Neither calculated nor measured, every value below is a machine-learned model's estimate of what the named method would find. Some random noise has been added.

As for bismuth substituting for Si at an interface site in the Zr$_{3}$Cu$_{4}$Si$_{2}$/Si(110) stack (remark: an idealized interface), the best-site segregation energy with ML-DFT (r2SCAN) comes out at -1.11 eV.
ML-hybrid DFT (HSE06) predicts the binding energy E$_b$ (positive if bound) for neutral pair from neutral constituents for interstitial Au paired with interstitial O in anatase titanium dioxide to be 0.5 eV.
The value we adopt for the ML-hybrid DFT (HSE06) total vacancy-dopant binding energy of the In4V cluster in Si (remark: all defects neutral) is about 6.38 eV.
Using ML-hybrid DFT (HSE06), we find that the binding energy (positive if they attract) (between neutral defects) for the V_Ga–Nbᵢ center in CuAu-I ordered InGaAs₂ (P4̄m2, an ordered alloy) is 3.7 eV.
If ML-hybrid DFT (HSE06) is used for the complex formed by Ni incorporated on the Al sublattice and Ba incorporated on the Al sublattice (NiAl–BaAl) in theta-Al2O3, the resulting binding energy (positive if they attract) (between neutral defects) is about 0.4 eV.
With exchange and correlation described by ML-r2SCAN+rVV10, the work of separation (relaxed, with the impurity staying on whichever surface gives the lower energy) for In(101) in contact with LaGaO$_{3}$(120) (orthorhombic perovskite structure) across an interface containing sulfur at an areal density of 7.4 nm^-2 (remark: this method failed a lab check: a work of adhesion's change between two substrates) is 0.9 J m⁻².
Turning to NiAl(110)/Y-ended YB$_{2}$(0001) (aluminium diboride structure) with magnesium at a coverage of 1/2 ML between film and substrate (remark: this method has passed no lab check, and failed one on pairs that react), the ML-r2SCAN+rVV10 relaxed interfacial work of separation amounts to 2.37 J m⁻².
Modelling a silicon–silver defect pair (Si_Te–Agᵢ) in ZnTe with ML-hybrid DFT (HSE06), one finds that the binding energy of the complex for neutral defects (positive = bound) is 2.3 eV.
In the ML-DFT (r2SCAN) description of an interface between WSi$_{2}$ and Ge(001) containing boron at an interstitial site (remark: an idealized interface), the segregation energy is -3.5 eV.
In the ML-hybrid DFT (HSE06) description of the (v_Sr–Ni_Sr) defect complex in tetragonal SrTiO3, the complex binding energy (neutral defects, > 0 is attractive) is about 2.40 eV.
Next is a tungsten interstitial paired with lithium at a substitutional site (W_i–Li_Si) in silicon-I, where ML-hybrid DFT (HSE06) puts the binding energy (positive if they attract) (between neutral defects) at about 2.5 eV.
Density functional theory with ML-hybrid DFT (HSE06) puts the attachment energy (one extra neutral interstitial joining a neutral cluster, positive if bound) for the vacancy-dopant cluster BeV in diamond-cubic Ge after capturing the O_i defect at 2.2 eV.
Using ML-hybrid DFT (HSE06), we find that the binding energy for neutral pair from neutral constituents (energy released on pairing) for the S-Cd pair (S_{O}–Cd_{Ge}) in tetragonal GeO2 is 1.5 eV.
According to ML-hybrid DFT (HSE06), the sequential binding energy (energy with which the preformed neutral cluster holds one further neutral interstitial) for the Li_i defect trapped by the Be2V complex in Ge equals about 2.0 eV.
Note on a film of Cd(0001) on B-ended AlB$_{2}$(0001) (aluminium diboride structure) with sulfur at an areal density of 3.7 nm^-2 at the interface (remark: not checked against measurements): interfacial work of separation (both surfaces relaxed, impurity retained by the one that binds it more strongly) with ML-DFT (r2SCAN) is 0.6 J m⁻².
